## manganese niobium oxide MnNb3O6 (C2/m, no. 12)
ML-r²SCAN+U results
formation energy: -2.55 eV/atom

## amorphous Hf47Ni19La17Nb17 oxide
ML-r²SCAN+rVV10 results
remark: a learned potential made the glass
Young's modulus: 114 GPa